Predictions of a model fitted to DFT (not simulated directly)

compound & symmetry & theory & result \\
\hline
AuMo$_2$ & P4/nmm & ML-r2SCAN meta-GGA & cohesive energy 4.86 eV per atom \\
Y2UAs2N2 & C2/m & ML-r²SCAN + SOC & SOC-corrected r2SCAN band gap 0.34 eV \\